Machine-learning estimates for known or invented materials (not calculations)

Within ML-HSE06 hybrid DFT, the (010) face of Ba₆Bi₂AsP (P2₁/c) (from the bulk band edges) is found to have an ionization energy of 2.80 eV.